Machine-learning estimates, not calculations

formula  functional  remark  W_sep [J m-2]
film of Sr3As4(110) [Fdd2] on PrOCl(001) [P4/nmm]  estimated r²SCAN+rVV10  -  0.46
film of CuInS2(101) [I-42d] on SrN6(113) [Fddd]  estimated r²SCAN+rVV10  -  0.63
Cu(001) on HfSi(210) (FeB structure)  estimated r²SCAN+rVV10  this method has passed no lab check, and failed one on pairs that react  3.21
Pd(001)/tetragonal zirconia-type HfO2(101) stack  estimated r²SCAN+rVV10  this method failed a lab check: a work of adhesion's change between two substrates  1.36